Estimates, from a fitted model

# ML-estimated band-gap energy [electron volts]; ML-estimated polycrystalline bulk modulus [gigapascals]; ML-estimated melting point [K]; ML-estimated volume per atom V₀ [Å³]
orthorhombic Sr<sub>3</sub>Na<sub>4</sub>C<sub>4</sub>Br<sub>4</sub>O<sub>4</sub> [#60], 4.63, 30.9, 970, 20
HfBaTe<sub>3</sub>, 0.47, 43.3, 1600, 33
SrS0.9O0.1, 4.13, 57, 2300, 26
ordered K<sub>0.5</sub>Na<sub>0.5</sub>AsO<sub>3</sub>, 4.78, 45.4, 1100, 14.3
Cd<sub>0.94</sub>Os<sub>0.06</sub>GeAs<sub>2</sub>, 0.61, 71, 950, 25
CsAu<sub>0.97</sub>Cr<sub>0.03</sub>I<sub>3</sub>, 1.08, 13.7, 740, 42
MnTl<sub>2</sub>Se<sub>10</sub>, 1.36, 22.3, 690, 27
Bi0.46Sb1.54Se1.8S1.2, 1.07, 33.8, 880, 26
CuCr2AlNd3Se10, 0.94, 67, 1400, 23
TlGa<sub>0.22</sub>Al<sub>0.78</sub>S<sub>2</sub>, 2.70, 32.0, 1100, 25
Sm<sub>0.2</sub>Dy<sub>0.8</sub>TlO<sub>3</sub>, 2.62, 157, 1800, 14.0
tetragonal Cu<sub>1.9</sub>Li<sub>0.1</sub>ZnSnS<sub>4</sub> [#82], 1.49, 71, 1300, 20
SrB<sub>2</sub>Se<sub>4</sub>, 2.89, 33.7, 1100, 23
BiGaAlHoO<sub>6</sub>, 3.30, 121, 1600, 12.6
BaAgGeAuO4, 2.27, 68, 1200, 16.3
Rb2SrSe2, 3.24, 22.1, 1300, 38
Te<sub>0.94</sub>Se<sub>0.06</sub>, 0.38, 20.3, 660, 33
LaAlN2, 3.35, 141, 2200, 13.8
Ca<sub>3.11</sub>Lu<sub>0.89</sub>Bi<sub>3</sub>, 0.26, 41.4, 1600, 31
SnAg<sub>5</sub>SrSbS<sub>8</sub>, 1.54, 45.2, 1000, 23
Ta<sub>0.3</sub>Nb<sub>2.7</sub>Cl<sub>8</sub>, 0.97, 28.1, 890, 23
SrNa<sub>2</sub>GeTe<sub>4</sub>, 1.37, 22.3, 1100, 32
KCl<sub>3</sub>Rh<sub>2</sub>O<sub>6</sub>, 2.14, 30.2, 760, 17.5
InNa<sub>5</sub>S<sub>4</sub>, 3.06, 29.3, 1200, 23
rhombohedral PbCaN<sub>2</sub> [#166], 1.28, 114, 1400, 14.5
Sc<sub>0.2</sub>Er<sub>0.8</sub>HSO<sub>5</sub>, 6.22, 72, 1100, 11.2
AlBiV<sub>2</sub>O<sub>8</sub>, 2.43, 86, 1300, 12.8
SrAu<sub>2</sub>Te<sub>2</sub>, 0.95, 45.8, 1200, 28
Mn2PbSe8, 1.13, 32.4, 890, 25
BiSbYO<sub>4</sub>F, 2.47, 88, 1400, 14.8
SnInPSe, 0.65, 39.8, 1000, 26
Cs<sub>0.46</sub>Na<sub>0.54</sub>GaSe<sub>2</sub>O<sub>6</sub>, 4.99, 39.1, 970, 15.0